{"formula": "ThSnS4", "sg": "P1", "xc": "ML-DFT (r2SCAN)", "enthalpy of formation [eV atom⁻¹]": -1.3}
{"formula": "GaAs0.9375P0.0625/Al0.8125Ga0.1875P on GaAs(001)", "xc": "ML-HSE06+SOC", "remark": "this method failed a lab check", "valence band offset E_v(GaAs0.9375P0.0625) − E_v(Al0.8125Ga0.1875P) [eV]": 0.8}
{"formula": "Pr2Zn6Co3", "sg": "P-62m", "case": "neutral zinc vacancy, zinc-rich environment", "xc": "ML-DFT (r2SCAN)", "E_f [eV]": 0.9}
{"formula": "perovskite CaSnO3(001) on Li2CeN2(0001)", "xc": "ML-r2SCAN+rVV10 with HSE06 band edges", "valence band offset E_v(CaSnO3) − E_v(Li2CeN2) [eV]": -2.8}
{"formula": "BiInO3/AgTaO3, strained to KTa0.25Nb0.75O3 (001)", "xc": "an ML model of a dielectric-dependent hybrid+SOC", "remark": "this method failed a lab check", "valence band offset E_v(BiInO3) − E_v(AgTaO3) [eV]": 0.2}
{"formula": "amorphous Se0.71As0.17Te0.12", "xc": "ML-r2SCAN with HSE06's shift", "remark": "a learned potential made the glass; this method failed a lab check", "estimated Tauc gap [eV]": 1.2}
{"formula": "Ni", "sg": "P4132", "case": "dilute Si solute", "xc": "ML-DFT (r2SCAN)", "solution enthalpy referenced to the pure solute element [eV]": -1.5}
{"formula": "HfIr3(100) deposited on ZnAl2Se4(100)", "xc": "ML-r2SCAN+rVV10 with HSE06 band edges", "remark": "this method failed a lab check", "n-type SBH [eV]": 2.0}
{"formula": "Sr2Sc6O11", "sg": "Pnnm", "case": "vacancy-mediated strontium self-diffusion, ion charge: 2, path: the easiest", "xc": "ML-r2SCAN on a learned potential's paths", "migration energy barrier [eV]": 1.3}
{"formula": "AuAsSe4", "sg": "P-1", "xc": "ML-r2SCAN+rVV10", "m_e* [m₀]": 0.8}
{"formula": "amorphous ZnMgOx (Zn:Mg = 67:33)", "xc": "ML-DFT (r2SCAN)", "remark": "a learned potential made the glass", "static relative permittivity": 11}
{"formula": "LiGa5S8", "sg": "P-4", "xc": "ML-hybrid DFT (HSE06)", "estimated electronic band gap [eV]": 3.2}